crystal	symmetry	case	functional	remark	E_f(defect) at EF = (EV + EC)/2 for the most favorable chemical potentials [eV]
SnMgO₃	R3̄	As_Sn center	an ML model of the study of a defect (r2SCAN, against HSE06's band edges, with one trapped carrier's self-interaction removed)	further charges may be stable	-0.45